Learned estimates of DFT results (not calculations).

Calculations on TcCu48Sn15 [Fmm2] with ML-r2SCAN meta-GGA yield a bulk elastic modulus of 127 GPa.
Calculations on indium fluoride (InF3) [P6/mmm] with ML-r2SCAN meta-GGA yield a bulk elastic modulus of 49.5 GPa.
With ML-r2SCAN meta-GGA, we obtain for Ta3Fe2ZnN [Fd-3m] a bulk elastic modulus of 221 GPa.
Calculations on Y3MgTiCdS2 [I4/m] with ML-r2SCAN meta-GGA yield a bulk elastic modulus of 70 GPa.